Predictions of a model fitted to DFT for materials that may not exist (not calculations):

With ML-r2SCAN with HSE06 band edges, we obtain for a Hg antisite on the P site (Hg_P) in CdSi2HgP4 (P-1) (under the most favorable growth conditions for the defect) (remark: further charges may be stable) an E_form at the VBM (q = +2) of 0.96 eV.
With ML-r2SCAN with HSE06 band edges, we obtain for Fe on the Ga site (Fe_Ga) in strontium gallium aluminum sulfide (SrGaAlS4) (P4/nbm) (under the most favorable growth conditions for the defect) (remark: further charges may be stable) an E_form at the VBM (q = +2) of -0.05 eV.
With ML-r2SCAN with HSE06 band edges, we obtain for a missing O atom (V_O) in Mg7Al12ZnSe2O24 (P1) (under the most favorable growth conditions for the defect) (remark: further charges may be stable) an E_form at the VBM (q = +2) of -2.26 eV.
Calculations on Ni on the Mg site (Ni_Mg) in ordered Mg0.5Zn0.5Se (P-4m2) (under the most favorable growth conditions for the defect) with ML-r2SCAN+rVV10 with HSE06 band edges (remark: further charges may be stable) yield an E_form at the VBM (q = +2) of 0.75 eV.
With ML-r2SCAN with HSE06 band edges, we obtain for N on P's site in MgP2 (P43212) (in the growth that favours it most) (remark: further charges may be stable) an E_form at the VBM (q = +2) of 2.23 eV.
With ML-r2SCAN+rVV10 with HSE06 band edges, we obtain for a missing Ba atom (V_Ba) in barium magnesium nitride (BaMg2N2) (P-3m1) (under the most favorable growth conditions for the defect) (remark: further charges may be stable) an E_form at the VBM (q = +2) of 2.74 eV.
With ML-r2SCAN with HSE06 band edges, we obtain for Mn on the Zn site (Mn_Zn) in lead zinc oxide (Pb2ZnO3) (P-3m1) (under the most favorable growth conditions for the defect) (remark: further charges may be stable) an E_form at the VBM (q = +2) of -2.03 eV.
With ML-r2SCAN with HSE06 band edges, we obtain for a native In interstitial (In_i) in calcium indium oxide (Ca4In2O7) (P2_1/c) (under the most favorable growth conditions for the defect) (remark: further charges may be stable) an E_form at the VBM (q = +2) of -0.79 eV.
With ML-r2SCAN+rVV10 with HSE06 band edges, we obtain for a native P interstitial (P_i) in ordered AlSb0.25P0.75 (P-43m) (under the most favorable growth conditions for the defect) (remark: further charges may be stable) an E_form at the VBM (q = +2) of 2.76 eV.
With ML-r2SCAN with HSE06 band edges, we obtain for N on the O site (N_O) in barium erbium zinc oxide (Ba5Er8Zn4O21) (I4/m) (under the most favorable growth conditions for the defect) (remark: further charges may be stable) an E_form at the VBM (q = +2) of 1.03 eV.
With ML-r2SCAN+rVV10 with HSE06 band edges, we obtain for a missing Te atom (V_Te) in ordered CdTe0.25Se0.75 (P-43m) (under the most favorable growth conditions for the defect) (remark: further charges may be stable) an E_form at the VBM (q = +2) of -0.05 eV.
Calculations on Fe on the Y site (Fe_Y) in yttrium aluminum nitride (YAlN2) (Pmc2_1) (under the most favorable growth conditions for the defect) with ML-r2SCAN with HSE06 band edges (remark: further charges may be stable) yield an E_form at the VBM (q = +2) of 0.39 eV.
With ML-r2SCAN with HSE06 band edges, we obtain for a missing S atom (V_S) in silver calcium gallium sulfide (AgCa2GaS4) (I-42m) (under the most favorable growth conditions for the defect) (remark: further charges may be stable) an E_form at the VBM (q = +2) of 0.02 eV.
Calculations on interstitial O in Be2Ti3O8 (P4332) (in the growth that favours it most) with ML-r2SCAN with HSE06 band edges (remark: further charges may be stable) yield an E_form at the VBM (q = +2) of 0.16 eV.
Calculations on an As antisite on the O site (As_O) in LuZnAsO (P4/nmm) (under the most favorable growth conditions for the defect) with ML-r2SCAN with HSE06 band edges (remark: further charges may be stable) yield an E_form at the VBM (q = +2) of 3.72 eV.
Calculations on N on the S site (N_S) in indium gallium sulfide (InGaS3) (Cmc2_1) (under the most favorable growth conditions for the defect) with ML-r2SCAN+rVV10 with HSE06 band edges (remark: further charges may be stable) yield an E_form at the VBM (q = +2) of 1.82 eV.
With ML-r2SCAN+rVV10 with HSE06 band edges, we obtain for a Bi antisite on the N site (Bi_N) in calcium bismuth nitride (Ca3BiN) (Pm-3m) (under the most favorable growth conditions for the defect) (remark: further charges may be stable) an E_form at the VBM (q = +2) of 4.53 eV.
Calculations on a missing In atom (V_In) in InGeO3 (P-31m) (under the most favorable growth conditions for the defect) with ML-r2SCAN with HSE06 band edges (remark: further charges may be stable) yield an E_form at the VBM (q = +2) of 5.60 eV.
Calculations on a Re antisite on the Te site (Re_Te) in Zn2ReO4(TeO3) (P-1) (under the most favorable growth conditions for the defect) with ML-r2SCAN with HSE06 band edges (remark: further charges may be stable) yield an E_form at the VBM (q = +2) of -0.46 eV.
With ML-r2SCAN with HSE06 band edges, we obtain for N on the O site (N_O) in CaGaO(BO3) (Ccc2) (under the most favorable growth conditions for the defect) (remark: further charges may be stable) an E_form at the VBM (q = +2) of 0.08 eV.
With ML-r2SCAN with HSE06 band edges, we obtain for C on the Zr site (C_Zr) in zirconium tin oxide (Zr15SnO32) (P1) (under the most favorable growth conditions for the defect) (remark: further charges may be stable) an E_form at the VBM (q = +2) of 1.12 eV.
Calculations on a missing Li atom (V_Li) in lithium strontium copper phosphide (LiSr2CuP2) (P-6m2) (under the most favorable growth conditions for the defect) with ML-r2SCAN with HSE06 band edges (remark: further charges may be stable) yield an E_form at the VBM (q = +2) of 1.46 eV.
Calculations on a missing Ca atom (V_Ca) in calcium zinc telluride (Ca5ZnTe6) (C2/m) (under the most favorable growth conditions for the defect) with ML-r2SCAN+rVV10 with HSE06 band edges (remark: further charges may be stable) yield an E_form at the VBM (q = +2) of 1.34 eV.
With ML-r2SCAN with HSE06 band edges, we obtain for Au vacancy in KSrLa2AuO7 (P2) (in the growth that favours it most) (remark: further charges may be stable) an E_form at the VBM (q = +2) of 2.32 eV.